Compound; Space group; Case; Theory; Remark; Result
Pm-3m VRh3(110) on R3m GeTe(11-20); -; -; ML-r2SCAN+rVV10 with HSE06 band edges; this method failed a lab check; Schottky barrier Φ_n 0.61 eV
CeFe₃CoGe; P3m1; (0001) surface; ML-r2SCAN+rVV10; -; E_vac − E_F 3.39 eV
LiTb₆Mg₂₂; R3m; -; ML-r²SCAN; 4f levels left out; estimated band-gap energy 0.00 eV
LaTi₁₅Nb₃VGe₁₂N₂; I4mm; -; ML-r²SCAN; -; heat of formation -0.85 eV atom⁻¹
ZrO₂-TiO₂-BaO glass (22 mol% TiO₂ and 12 mol% BaO, balance ZrO₂); -; -; ML-r2SCAN+rVV10; a learned potential made the glass; gravimetric density 5.13 g/cm3
Hg₂TeO₅; C2/c; -; ML-HSE; -; estimated band-gap energy 1.55 eV
HgV₂O₆; Cmce; oxygen vacancy migration, ion charge: -2, path: the easiest; ML-r2SCAN on a learned potential's paths; -; migration energy barrier 0.58 eV
R-3m CuInO₂(11-20)/Pm-3m BaSnO₃(100) interface; -; -; ML-r2SCAN+rVV10 with HSE06 band edges; -; VBO (CuInO₂ relative to BaSnO₃) 1.87 eV
AuIn2 on 6H-SiC(0001); -; -; ML-r2SCAN with HSE06 band edges; this method failed a lab check; Schottky barrier Φ_n 1.12 eV
GeO₂-Ta₂O₅-Sc₂O₃ glass (19.6 mol% Ta₂O₅ and 7 mol% Sc₂O₃, balance GeO₂); -; -; ML-r²SCAN; a learned potential made the glass; energy of formation per atom -2.53 eV atom⁻¹
Li₂Ga₃Ge; Pn-3m; -; ML-r²SCAN; -; incompressibility 51.5 GPa
H₄₇B₂₆Ni₁₇C₁₀ glass (1.964 g/cm3); -; -; ML-r2SCAN+rVV10; a learned potential made the glass; ΔE_form 0.08 eV atom⁻¹
Cs₆W₂O₉; I4/m; (310) surface; ML-r²SCAN; -; valence band maximum below the vacuum level 3.56 eV
Er3Si5 on AlN(10-10); -; -; ML-r2SCAN with HSE06 band edges; "this method failed a lab check; 4f levels left out"; Schottky barrier Φ_n 2.33 eV
Sr2HfO4; I4/mmm; O migration by the vacancy mechanism, charge: -2, path: the easiest; ML-HSE06 on a learned potential's paths; -; migration energy barrier 0.47 eV
monolayer MoSi₂N₄ on a Pt₃Sn(111) electrode; -; -; ML-r2SCAN+rVV10 with HSE06 band edges; this method failed a lab check; Schottky barrier Φ_n 0.95 eV
GaAs0.6875P0.3125/InAs on GaAs(001); -; -; ML-HSE06 + spin-orbit coupling; this method failed a lab check; CBO (InAs relative to GaAs₀.₆₈₇₅P₀.₃₁₂₅) -0.75 eV
Sr2GeO4; P21/c; N on O's site, in the growth that favours it most; ML-r2SCAN with HSE06 band edges; further charges may be stable; midgap formation energy 2.20 eV
ordered Cd₀.₈Zn₀.₂Se; I-4; point defect Se_Cd; ML-HSE; further charges may be stable; E(+1/0) - E_VBM 0.45 eV
In0.875Al0.125As/Hg0.0625Cd0.9375S0.25Se0.75 on ZnTe(001); -; -; ML-HSE06 + spin-orbit coupling; this method failed a lab check; VBO (In₀.₈₇₅Al₀.₁₂₅As relative to Hg₀.₀₆₂₅Cd₀.₉₃₇₅S₀.₂₅Se₀.₇₅) 0.78 eV
Sn₇TaMo₈O₃₂; P1; (110) surface; ML-r²SCAN; -; surface energy per unit area 0.56 J m-2
Ca₃RhGa₃Ge₂; P-62m; -; ML-r²SCAN; -; modulus of rigidity 41.2 GPa
Sb in the Au matrix (T = 650 K); -; -; ML-r²SCAN; -; intergranular segregation free energy -0.35 eV
In₂Ga₅As₃Te₆; F222; -; ML-HSE; -; estimated band-gap energy 0.90 eV
Mo₃Te₂S₄; P3m1; -; ML-r2SCAN+rVV10; -; plasma energy 0.56 eV
Y₂CuTe; Cmcm; -; ML-r²SCAN; -; incompressibility 66 GPa
W; Pm-3n; dilute Cd solute; ML-r²SCAN; -; solution energy referenced to the solute's elemental chemical potential 2.53 eV
CaMn2O4; I41/amd; (101) surface; ML-r²SCAN; -; surface energy per unit area 1.04 J m-2
amorphous Ta58H42 at 1.821 g/cm³; -; -; ML-r2SCAN+rVV10; a learned potential made the glass; ΔE_form -0.05 eV atom⁻¹
double perovskite Ba₂TmNbO₆; -; point defect La_Ba; ML-r2SCAN with HSE06 band edges; "further charges may be stable; 4f levels left out"; E(+1/0) - E_VBM 4.10 eV
ordered LiTa₀.₁₂₅Nb₀.₈₇₅O₃; R3; (11-20) surface; ML-r²SCAN; -; surface energy per unit area 1.17 J m-2
Ba₅SnAs₄F₂; Amm2; (100) surface, from the bulk band edges; ML-r²SCAN; -; valence band maximum below the vacuum level 2.83 eV